Approximate values from a learned model for possibly hypothetical materials (not first-principles results)

1. AgScS2 in I-42d, interstitial S: ML-HSE06 (remark: further charges may be stable) transition level above valence band (+1/0) 0.29 eV
2. MgCdO2 in No. 8, neodymium on the cadmium site (Nd_{Cd}): ML-r2SCAN with HSE06 band edges (remark: further charges may be stable; 4f levels left out) transition level above valence band (+1/0) 2.35 eV
3. Ba6SnNb4O18 in R-3m, Ho on Ba's site: ML-r2SCAN with HSE06 band edges (remark: further charges may be stable; 4f levels left out) transition level above valence band (+1/0) 3.99 eV
4. BaTa2O6 in Fm-3m, La on Ba's site: ML-r2SCAN with HSE06 band edges (remark: further charges may be stable) transition level above valence band (+1/0) 3.60 eV
5. copper antimony diselenide (CuSbSe2) in No. 62, chromium on the copper site (Cr_{Cu}): ML-HSE06 (remark: further charges may be stable) transition level above valence band (+1/0) 0.64 eV
6. K2BaCaSb2 in No. 26, potassium antisite on the calcium site (K_{Ca}): ML-HSE06 (remark: further charges may be stable) transition level above valence band (+1/0) 0.05 eV
7. Ca2BiF in P21/c, interstitial H: ML-r2SCAN+rVV10 with HSE06 band edges (remark: further charges may be stable) transition level above valence band (+1/0) 0.39 eV
8. FrReO4 in I41/a, interstitial O: ML-r2SCAN with HSE06 band edges (remark: further charges may be stable) transition level above valence band (+1/0) 1.23 eV